Values estimated by a neural network for real and hypothetical materials (not calculations).

Formula	Space group	Case	Theory	Remark	Result
InSc6Si2	#71	Si diffusion via vacancies, path: the easiest	ML-r²SCAN on a learned potential's paths	-	migration energy ΔEm 1.86 eV
(110) CdO surface	#136	-	ML-r2SCAN meta-GGA	-	γ_surf 0.78 J/m2
Ge7CF32	I-43m	C vacancy	ML-DD-RSH-CAM	further charges may be stable	(0/-) acceptor level above the valence band 6.50 eV
amorphous SiO2/HfO2 with a mixed-oxide dipole layer (50% In, 50% Tl)	-	-	ML-r2SCAN meta-GGA	a learned potential made the glass; this method failed a lab check; the HfO2 is largely crystalline	ΔVth -0.779 V
La(H2PO2)3	P-1	-	ML-r2SCAN meta-GGA	-	hole effective mass mh* 4.7 m_e
Be13Cu2Te14	#17	-	ML-r²SCAN+rVV10	-	electron band mass 0.50 m_e
WS2(0001) (P63/mmc) grown on HfO2(110) (Fm-3m)	-	-	ML-r²SCAN+rVV10 with HSE06 band edges	-	Ev(WS2) - Ev(HfO2) 1.02 eV
amorphous Bi35In8Te57 (at.%)	-	-	ML-r²SCAN+rVV10	a learned potential made the glass	formation energy relative to the pure elements -0.15 eV per atom
(100) GeAs2 surface	#55	-	ML-r2SCAN meta-GGA	-	E_vac − E_VBM 5.28 eV
Y8BaGe3O19	#8	-	ML-r2SCAN meta-GGA	-	G 60 GPa
SiSn (12.5% Sn)/ZnSe interface, coherently strained to (001)-oriented Si	-	-	ML-HSE06+SOC	this method failed a lab check	Ec(ZnSe) - Ec(Si0.875Sn0.125) 0.30 eV
RhSn2 on β-Ga2O3(010)	-	-	ML-r2SCAN meta-GGA	-	γ_int 1.48 J/m2
amorphous La0.8B0.2O1.5 on Si	-	-	ML-r²SCAN with hybrid band edges	a learned potential made the glass; this method failed a lab check	CBO (La0.8B0.2O1.5 relative to Si) 2.10 eV
ZrTe4WI2Br2	#9	-	ML-HSE06 hybrid DFT	-	estimated bandgap energy 1.22 eV
CdK3Rb3I8	#166	-	ML-r²SCAN+rVV10	-	hole effective mass mh* 4.7 m_e
Co3Ti3Gd4Si9	#12	-	ML-r2SCAN meta-GGA	-	bulk modulus 128 GPa
ThN(110) (Fm-3m)/BaSnO3(110) (Pm-3m) interface, coincidence cell 2	-	-	ML-r²SCAN+rVV10	this method failed a lab check	work of interfacial separation 3.61 J/m2
Mg(0001)/SnO monolayer junction	-	-	ML-r²SCAN+rVV10 with HSE06 band edges	this method failed a lab check	barrier height ΦBn 1.48 eV
MoSi2(110)/PdS2 monolayer junction	-	-	ML-r²SCAN+rVV10 with HSE06 band edges	this method failed a lab check	barrier height ΦBn 0.67 eV
PtK2Se2	#71	C-on-Se substitution	an ML model of the study of a defect (r²SCAN+rVV10, against HSE06's band edges)	further charges may be stable	defect formation energy E_f (EF at midgap, most favorable chemical potentials) 4.17 eV
amorphous TeO2–Nb2O5 (71.8 mol% TeO2, 28.2 mol% Nb2O5)	-	-	ML-r²SCAN with HSE06's shift	a learned potential made the glass; this method failed a lab check	estimated optical band gap (Tauc) 3.64 eV
Ba2Sr3Mg10Mo5N20	Pmn21	-	ML-r2SCAN meta-GGA	-	ε(0) 13.5
AlAs/SiSn (9.375% Sn) interface, coherently strained to (001)-oriented Si	-	-	ML-HSE06+SOC	this method failed a lab check	Ec(Si0.90625Sn0.09375) - Ec(AlAs) -0.16 eV
Tl9ThGe6Te10	#166	-	ML-HSE06 hybrid DFT	-	estimated bandgap energy 0.52 eV